Estimates from a network trained on simulations for possibly hypothetical materials

ML-r2SCAN+rVV10 with HSE06 band edges predicts that a Fd$\bar{3}$m LiGa(110) contact on Pbcn AlTaO$_{4}$(001), coincidence cell 2 (remark: this method failed a lab check) has a Φ$_{Bn}$ of 0.6 eV.
ML-r2SCAN+rVV10 with HSE06 band edges gives an I4/mmm TiGa$_{3}$(112) contact on F$\bar{4}$3m GaP(110) (remark: this method failed a lab check) a Φ$_{Bn}$ of 1.2 eV.
ML-r2SCAN+rVV10 with HSE06 band edges predicts that a Fd$\bar{3}$m LiZn(100) contact on P2$_{1}$/m In$_{6}$S$_{7}$(001) (remark: this method failed a lab check) has a Φ$_{Bn}$ of 0.0 eV.
ML-r2SCAN+rVV10 with HSE06 band edges predicts that a Fd$\bar{3}$m NdMg$_{2}$(111) contact on Pbcn Rh$_{2}$S$_{3}$(100) (remark: this method failed a lab check; 4f levels left out) has a Φ$_{Bn}$ of 0.4 eV.
ML-r2SCAN+rVV10 with HSE06 band edges predicts that an I4/mcm Ir$_{3}$Si(001) contact on F$\bar{4}$3m VFeSb(110) (remark: this method failed a lab check) has a Φ$_{Bn}$ of 0.6 eV.
ML-r2SCAN+rVV10 with HSE06 band edges predicts that Fd-3m LaRh2(110) on P21/c Sr2B2O5(001) (remark: this method failed a lab check) has a Φ$_{Bn}$ of 1.6 eV.
ML-r2SCAN+rVV10 with HSE06 band edges gives a Pm$\bar{3}$m ZrRu(111) contact on P4/nmm ThOS(001) (remark: this method failed a lab check) a Φ$_{Bn}$ of -0.2 eV.
ML-r2SCAN+rVV10 with HSE06 band edges gives R-3m Bi4Se3(0001) on F-43m BN(110) (remark: this method failed a lab check) a Φ$_{Bn}$ of 2.1 eV.